Approximate values from a learned model for possibly hypothetical materials (not first-principles results):

Calculations on CaSc3P (I4mm) with ML-r²SCAN yield a lowest bare plasma energy over all polarisations of 1.05 eV.

With ML-r²SCAN, we obtain for AgNi$_{4}$Sc$_{2}$Ge$_{3}$ (P$\bar{4}$m2, #115) a lowest bare plasma energy over all polarisations of 3.46 eV.

With ML-r2SCAN+rVV10, we obtain for YTe$_{2}$ (P$\bar{3}$m1, #164) a lowest bare plasma energy over all polarisations of 3.12 eV.

With ML-r²SCAN, we obtain for SnPd4Ge (Cmmm) a lowest bare plasma energy over all polarisations of 5.42 eV.

Calculations on Ir$_{2}$Mg$_{2}$Si (Immm, #71) with ML-r²SCAN yield a lowest bare plasma energy over all polarisations of 4.26 eV.

With ML-r²SCAN, we obtain for AlMgSrCa (Fmmm, #69) a lowest bare plasma energy over all polarisations of 3.29 eV.

Calculations on YCrCaC$_{2}$ (I$\bar{4}$m2, #119) with ML-r²SCAN yield a lowest bare plasma energy over all polarisations of 1.53 eV.

Calculations on rhombohedral Na₂TaWO₆ (R3̄, rhombohedral) with ML-r²SCAN yield a lowest bare plasma energy over all polarisations of 3.46 eV.

With ML-r²SCAN, we obtain for Sc$_{5}$Au$_{2}$ (C2/c, #15) a lowest bare plasma energy over all polarisations of 1.14 eV.

Calculations on Cu$_{2}$RhY (I4/mmm, #139) with ML-r²SCAN yield a lowest bare plasma energy over all polarisations of 3.89 eV.

Calculations on Bi$_{2}$CdSc$_{6}$Se$_{3}$ (C2/m, #12) with ML-r²SCAN yield a lowest bare plasma energy over all polarisations of 2.27 eV.

With ML-r²SCAN, we obtain for Zr$_{2}$CaSi (P4mm, #99) a lowest bare plasma energy over all polarisations of 1.63 eV.

Calculations on Pd$_{4}$IrCo$_{3}$ (P$\bar{3}$m1, #164) with ML-r²SCAN yield a lowest bare plasma energy over all polarisations of 4.02 eV.

Calculations on SnAg$_{2}$YSe$_{4}$ (P2/m, #10) with ML-r²SCAN yield a lowest bare plasma energy over all polarisations of 2.42 eV.

With ML-r²SCAN, we obtain for RuNiIrBa (R3m, #160) a lowest bare plasma energy over all polarisations of 0.82 eV.

Calculations on Ga$_{4}$Ir$_{3}$Ru (I4/mmm, #139) with ML-r²SCAN yield a lowest bare plasma energy over all polarisations of 5.60 eV.

With ML-r²SCAN, we obtain for ZnCu$_{3}$As$_{16}$Ir$_{12}$Rh$_{8}$ (R3m, #160) a lowest bare plasma energy over all polarisations of 2.69 eV.

Calculations on AuSb$_{4}$Te$_{3}$ (Pmmn, #59) with ML-r2SCAN+rVV10 yield a lowest bare plasma energy over all polarisations of 3.72 eV.

With ML-r²SCAN, we obtain for Ca$_{8}$Al$_{3}$Ga$_{12}$GeAu$_{16}$ (P$\bar{4}$m2, #115) a lowest bare plasma energy over all polarisations of 3.11 eV.

With ML-r²SCAN, we obtain for Y2CoB6 (P-4) a lowest bare plasma energy over all polarisations of 1.78 eV.

Calculations on Rh$_{6}$Ir$_{10}$Fe$_{2}$CrV$_{3}$ (P$\bar{4}$m2, #115) with ML-r²SCAN yield a lowest bare plasma energy over all polarisations of 3.04 eV.

With ML-r²SCAN, we obtain for GaZn$_{2}$ZrHf (Amm2, #38) a lowest bare plasma energy over all polarisations of 3.03 eV.

With ML-r²SCAN, we obtain for CuFeSi (P4/nmm, #129) a lowest bare plasma energy over all polarisations of 3.75 eV.

Calculations on InCu$_{3}$Pd$_{12}$ (P4/mmm, #123) with ML-r²SCAN yield a lowest bare plasma energy over all polarisations of 5.08 eV.

With ML-r²SCAN, we obtain for AlMgYCa (P4mm, #99) a lowest bare plasma energy over all polarisations of 2.89 eV.

With ML-r²SCAN, we obtain for RuIrAlCaBa (Imm2, #44) a lowest bare plasma energy over all polarisations of 2.11 eV.

With ML-r²SCAN, we obtain for La2NiSn2 (C2/m) a lowest bare plasma energy over all polarisations of 1.49 eV.

Calculations on GdB$_{2}$C$_{2}$ (P4/mbm, #127) with ML-r²SCAN yield a lowest bare plasma energy over all polarisations of 4.17 eV.

Calculations on Al$_{2}$Nb$_{3}$Mn$_{3}$C$_{2}$N$_{2}$ (P3m1, #156) with ML-r²SCAN yield a lowest bare plasma energy over all polarisations of 1.13 eV.

With ML-r²SCAN, we obtain for Ni$_{4}$Ga$_{15}$Zr$_{2}$Mg$_{6}$ (P$\bar{4}$m2, #115) a lowest bare plasma energy over all polarisations of 2.46 eV.

Calculations on Ga$_{4}$RhCa (Pmma, #51) with ML-r²SCAN yield a lowest bare plasma energy over all polarisations of 3.49 eV.

With ML-r²SCAN, we obtain for Au$_{5}$Sc$_{5}$Pt$_{2}$ (C2/m, #12) a lowest bare plasma energy over all polarisations of 3.05 eV.